Estimated by a model fitted to DFT

ML-estimated r²SCAN+rVV10 predicts that tetragonal ZnF$_{2}$(110) with a stannite Cu$_{2}$CdSnTe$_{4}$(101) overlayer has a work of separation of 0.68 J/m².
ML-estimated r²SCAN+rVV10 gives rhombohedral KLaTe$_{2}$(11$\bar{2}$0) with a perovskite YScO$_{3}$(001) overlayer a work of separation of 0.93 J/m².
ML-estimated r²SCAN+rVV10 gives Cmcm LaRh(010) on Pm-3m CsAu(110) (remark: this method failed a lab check: work of separation) a work of separation of 0.87 J/m².
ML-estimated r²SCAN+rVV10 predicts that orthorhombic Ag$_{2}$SO$_{4}$(001) with a hcp Lu(0001) overlayer (remark: this method failed a lab check: work of separation) has a work of separation of 3.29 J/m².